In place of calculations or measurements, all entries below give a machine-learned model's estimate of what the named method would yield. Some random noise has been added.

For reference, the surrogate HSE E_b for neutral defects (isolated defects minus complex) for a pair made of substitutional Al and the Ti interstitial in diamond-cubic Ge is 1.38 eV.
For a Ca_In-Fe_i pair in bixbyite diindium trioxide, we find the surrogate HSE binding energy of the complex (neutral defects, positive if bound) to be 3.0 eV.
For Nb at an interstitial site located at the SiGe(110)/CoSi (FeSi type) boundary (remark: an idealized interface), the surrogate r²SCAN segregation energy (minimum dopant energy over interface sites minus its energy within the semiconductor) is -2.93 eV.
Property: incremental binding energy (separate cluster and interstitial minus the combined complex, all neutral); system: an interstitial vanadium atom bound to a cluster of two Ga substituted next to a vacancy in Si; surrogate HSE value: about 2.5 eV.
The short answer is that the surrogate r²SCAN dopant segregation energy for the Ru/Si(110) interface with Sb on a host lattice site (remark: an idealized interface) is -1.23 eV.
What does surrogate HSE give for the binding energy of the complex (positive = bound) for neutral pair from neutral constituents of the complex formed by interstitial Ag and interstitial W in zinc-blende AlAs (F-43m, cubic)? 0.3 eV.
As for the complex formed when one Zn atom in an interstitial position joins the As2V cluster in diamond-cubic germanium, the incremental binding energy (separate cluster and interstitial minus the combined complex, all neutral) with surrogate HSE comes out at 4.7 eV.
The binding energy (positive if they attract) (between neutral defects) that surrogate HSE assigns to Co on Ge's site next to interstitial Ru in zinc-blende SiGe (F-43m, an ordered alloy) is 2.0 eV.
System: substitutional Se on the Si site at the boundary between Si(001) and a film of VGe₂ (CrSi2 type) (remark: an idealized interface); functional: surrogate r²SCAN; minimum segregation energy (interface minus semiconductor interior, at the most favourable site): about -1.86 eV.
For P on O's site next to interstitial C in rutile TiO2 (P42/mnm), surrogate HSE gives the binding energy E_b (positive means attraction) for neutral defects as 1.2 eV.
The surrogate r²SCAN result for the interfacial work of separation of Ir(111) on rock salt-structured TaN(001) with Cl at 2/3 monolayer coverage where the two meet (remark: not checked against measurements) is 0.1 J/m^2.
Q: What is the surrogate HSE pairing energy for neutral pair from neutral constituents (energy released on pairing) for a C atom occupying an O lattice site complexed with a Pt atom occupying a Sc lattice site in cubic Sc2O3 (#206)? A: 1.67 eV.
For a Na substitutional next to a Ni substitutional (Na_Ge–Ni_Ge) in germanium, the pairing energy (energy released on pairing) for neutral pair from neutral constituents at the surrogate HSE level of theory is 1.36 eV.
Checked the surrogate r²SCAN impurity-modified work of separation for Ir(001)/NaF(001) with Ti impurities at 4.3e14 cm⁻² between film and substrate (remark: not checked against measurements) and got about 1.1 J/m^2.
The surrogate HSE functional places the binding energy (positive if they attract) (between neutral defects) for Mn on Si's site next to Ti on Si's site in beta-Si3N4 (P63/m) at 0.86 eV.
Result for Au on In's site next to Pt on In's site in zinc-blende InP (F-43m), surrogate HSE level, association energy (positive if bound) for neutral defects: about -0.1 eV.
Based on surrogate r²SCAN, the solute segregation energy (energy with the dopant at its preferred interface site less that with it in the semiconductor) for the S_Si substitutional defect placed at the Ho₂Si₂O₇-on-Si(001) interface (remark: an idealized interface; a learned potential made the glass) is estimated at -1.5 eV.
As for interstitial Cr at the Hf (hcp)/Ge(001) interface (remark: an idealized interface), the segregation energy (best interface site versus semiconductor bulk, negative values favour pile-up) with surrogate r²SCAN comes out at -3.2 eV.
